Estimated by a model fitted to DFT

TiN(001) coating on wurtzite-structured GaN(11−20)
functional: ML-estimated r²SCAN+rVV10
remark: this method failed its lab check
W<sub>sep</sub>: 1.19 J m-2

Fm-3m LaMg3(100) on I4/mcm Hf2Ge(101)
functional: ML-estimated r²SCAN+rVV10
W<sub>sep</sub>: 2.2 J m-2

cubic ScRh<sub>3</sub>(111) on a cubic Pd(100) substrate
functional: ML-estimated r²SCAN+rVV10
W<sub>sep</sub>: 3.93 J m-2

tetragonal Ta<sub>2</sub>Si(112) on an orthorhombic Ni<sub>3</sub>B(010) substrate
functional: ML-estimated r²SCAN+rVV10
W<sub>sep</sub>: 5.74 J m-2

rhombohedral InBO<sub>3</sub>(10-14) on a hexagonal CdSe(11-20) substrate
functional: ML-estimated r²SCAN+rVV10
W<sub>sep</sub>: 0.38 J m-2

I4/mmm MoSi2(001) on R-3 BaSnF6(11-20)
functional: ML-estimated r²SCAN+rVV10
remark: this method failed a lab check: work of separation
W<sub>sep</sub>: 0.56 J m-2

cubic Nb<sub>3</sub>Al<sub>2</sub>C(110) on a cubic ScNi<sub>2</sub>(100) substrate
functional: ML-estimated r²SCAN+rVV10
W<sub>sep</sub>: 4.11 J m-2

orthorhombic Y<sub>3</sub>Ge<sub>5</sub>(010) on a monoclinic TaAs<sub>2</sub>(10-1) substrate
functional: ML-estimated r²SCAN+rVV10
W<sub>sep</sub>: 1.46 J m-2

cubic Al(111) on a cubic TbMg(111) substrate
functional: ML-estimated r²SCAN+rVV10
W<sub>sep</sub>: 2.26 J m-2

orthorhombic VB(010) on a cubic RuSi(100) substrate
functional: ML-estimated r²SCAN+rVV10
remark: this method failed a lab check: work of separation
W<sub>sep</sub>: 4.78 J m-2

cubic Au(111) on an orthorhombic GaO<sub>2</sub>H(100) substrate
functional: ML-estimated r²SCAN+rVV10
remark: this method failed a lab check: work of separation
W<sub>sep</sub>: 0.43 J m-2

P-3m1 Mg3Sb2(0001) on P63mc ZnS(0001)B
functional: ML-estimated r²SCAN+rVV10
W<sub>sep</sub>: 1.24 J m-2

cubic TlBr(110) on a tetragonal AlInAs<sub>2</sub>(001) [zincblende (100)] substrate
functional: ML-estimated r²SCAN+rVV10
W<sub>sep</sub>: 0.58 J m-2

orthorhombic Fe<sub>3</sub>C(010) on a trigonal La<sub>2</sub>O<sub>3</sub>(0001) substrate
functional: ML-estimated r²SCAN+rVV10
remark: this method failed a lab check: work of separation
W<sub>sep</sub>: 1.75 J m-2

rhombohedral YOF(0001) on a tetragonal ZnCN<sub>2</sub>(110) substrate
functional: ML-estimated r²SCAN+rVV10
W<sub>sep</sub>: 0.49 J m-2

cubic HfB<sub>12</sub>(100) on an orthorhombic ZrSi<sub>2</sub>(001) substrate
functional: ML-estimated r²SCAN+rVV10
W<sub>sep</sub>: 2.85 J m-2

Mg(0001) coating on MnP-structured PtSi(210)
functional: ML-estimated r²SCAN+rVV10
remark: this method has passed no lab check, and failed one on pairs that react
W<sub>sep</sub>: 2.23 J m-2

cubic PdAs<sub>2</sub>(110) on a cubic TaIr<sub>3</sub>(100) substrate
functional: ML-estimated r²SCAN+rVV10
W<sub>sep</sub>: 3.56 J m-2

orthorhombic Nb<sub>2</sub>B<sub>3</sub>(111) on a cubic TaC(100) substrate
functional: ML-estimated r²SCAN+rVV10
W<sub>sep</sub>: 2.86 J m-2

cubic LaRh<sub>2</sub>(110) on a tetragonal FeNi(100) substrate
functional: ML-estimated r²SCAN+rVV10
W<sub>sep</sub>: 3.57 J m-2

orthorhombic CuTe(001) on a cubic AlAs(100) substrate
functional: ML-estimated r²SCAN+rVV10
remark: this method failed a lab check: work of separation
W<sub>sep</sub>: 0.47 J m-2

cubic Co<sub>2</sub>MnSi(111) on a cubic PtAl(111) substrate
functional: ML-estimated r²SCAN+rVV10
W<sub>sep</sub>: 4.55 J m-2

trigonal Ni<sub>2</sub>In<sub>3</sub>(10-10) on a cubic TbHg(110) substrate
functional: ML-estimated r²SCAN+rVV10
W<sub>sep</sub>: 2.36 J m-2

rhombohedral SnSb<sub>2</sub>Te<sub>4</sub>(0001) on a rhombohedral GeSb<sub>2</sub>Te<sub>4</sub>(0001) substrate
functional: ML-estimated r²SCAN+rVV10
W<sub>sep</sub>: 0.33 J m-2